1. glassy In–Lu–Te (12 at.% In, 10 at.% Lu and 78 at.% Te): ML-r2SCAN+rVV10 (remark: a learned potential made the glass) E 23.3 GPa
2. GeAs2O7 (space group P21, #4), neutral point defect V_{O}, μ_O at the O-rich limit: ML-r²SCAN energy of formation 2.04 eV
3. Sc2GeTe4 (space group C2/m), (11-2) surface: ML-r2SCAN+rVV10 E_vac − E_VBM 5.05 eV
4. Sr2TiSnO6 (space group C2/m, #12): ML-HSE high-frequency relative permittivity 4.23
5. GaAs/In0.5Al0.5As0.625P0.375 interface on GaAs(001): ML-HSE06+SOC (remark: this method failed a lab check) barrier height for electrons going from GaAs to In0.5Al0.5As0.625P0.375 0.23 eV
6. ordered Mg0.5Zn0.5S (space group P-4m2, #115): ML-r2SCAN+rVV10 direction-averaged phonon thermal conductivity of the isotopically pure crystal at 300 K from the Boltzmann transport equation with r2SCAN 18.8 W/(m K)
7. glassy germanium zirconium oxide (Zr/(Ge+Zr) = 0.35): ML-r2SCAN+rVV10 (remark: a learned potential made the glass) energy of formation -2.37 eV per atom
8. a-SiO2/a-HfO2 interface with Yb–Nd oxide interlayer (cation ratio 75:25): ML-r²SCAN (remark: a learned potential made the glass; this method failed a lab check; the HfO2 is largely crystalline) ΔVth -0.349 V